Machine-learning estimates, not calculations

compound & theory & remark & work per unit area to separate the interface into two free surfaces [J/m²] \\
\hline
orthorhombic Pd$_3$Te$_2$(010) with a cubic TiC(100) overlayer & ML-predicted r²SCAN+rVV10 & - & 1.73 \\
trigonal SrMg$_2$N$_2$(10$\bar{1}$1) with a body-centered tetragonal In(001) overlayer & ML-predicted r²SCAN+rVV10 & this method failed a lab check: work of separation & 0.76 \\